Approximate values from a learned model for known or invented materials.

Ra2FeNbO6 (Fm-3m, #225), pair of Fe_Nb and Nb_Fe antisite defects, charge: 0 by ML-r2SCAN → energy to exchange two nearby atoms 1.16 eV